According to ML-r2SCAN, tetragonal NbAlAs [P4/nmm, No. 129] has a G of 87 GPa.